Formula  Symmetry  Case  Method  Remark  Result
praseodymium ruthenium boride PrRu3B2  P6/mmm  -  ML-r2SCAN  without LO-TO splitting  highest zone-center phonon frequency 569 cm-1
magnesium titanium carbide Mg2Ti2C  P-3m1  -  ML-r2SCAN  -  formation energy -0.42 eV/atom
amorphous Al71Si29 oxide  -  -  ML-r2SCAN  a learned potential made the glass  estimated gap with tail states 4.36 eV
WB/ZnSe (001) interface  -  -  ML-r²SCAN with HSE06 band edges  this method failed a lab check  electron barrier 1.30 eV
non-crystalline 59.2HfO2·21.8Ta2O5·13.4Nb2O5·5.6Al2O3  -  -  ML-r²SCAN+rVV10  a learned potential made the glass  density 7.40 g/cm³
LaCu2/BeTe (001) interface  -  -  ML-r²SCAN with HSE06 band edges  this method failed a lab check  electron barrier 1.26 eV
ZrLi6Ge2  P4/mmm  (113) surface  ML-RPBE  -  adsorption energy of S by RPBE -2.71 eV
amorphous SiO2/HfO2 with a mixed-oxide dipole layer (50% Al, 50% Tm)  -  -  ML-r2SCAN  a learned potential made the glass; this method failed a lab check; the HfO2 is largely crystalline  threshold shift -0.090 V
YSb/SiGe (001) interface  -  -  ML-r2SCAN  -  interface energy 0.83 J/m²
intermetallic VIr2PdPt6 (10-11)  P-31m  -  ML-r2SCAN  -  surface energy 2.16 J/m2
AlBa2O4  Fd-3m  (311) surface  ML-r2SCAN  -  work function 4.11 eV
Y6ZnBi12Pb3Se7  P3m1  -  ML-r²SCAN+rVV10  -  formation energy -0.90 eV/atom